# Machine-learning estimates for materials that may not exist (not first-principles results)

When tetragonal Au$_{6}$Cu$_{10}$Ga$_{3}$Hf$_{2}$ in I4mm is calculated with ML-r²SCAN, the plasma energy is 4.11 eV.
We ran ML-r²SCAN on a monoclinic AlMgCa$_{3}$(100) slab in Cm and found that its E$_{vac}$ − E$_{F}$ is 2.81 eV.
We ran ML-r2SCAN+rVV10 on non-crystalline Si$_{0.83}$P$_{0.11}$B$_{0.06}$O$_{2.02}$ (remark: a learned potential made the glass) and found that its Young's modulus E is 61 GPa.
When the In$_{0.125}$Al$_{0.1875}$Ga$_{0.6875}$As/MgSe$_{0.5}$S$_{0.5}$ interface on a (110) GaAs substrate is calculated with ML-HSE06 with spin–orbit coupling (remark: this method failed a lab check), the barrier height for electrons going from the first layer to the second layer is 0.34 eV.
We ran ML-r²SCAN on cubic AlPd$_{6}$Li in Fm-3m and found that its enthalpy of formation is -0.42 eV atom⁻¹.
We ran ML-HSE on monoclinic V$_{5}$PN$_{2}$O$_{4}$F$_{7}$ in Cm and found that its estimated energy gap is 1.90 eV.
When EuSi$_{2}$ on CdSe(0001) is calculated with ML-r²SCAN, the interfacial energy is -1.19 J/m².
When the TiN(001)/IrO$_{2}$(110) interface is calculated with ML-r2SCAN+rVV10 (remark: this method failed a lab check), the work of separation is 2.96 J/m².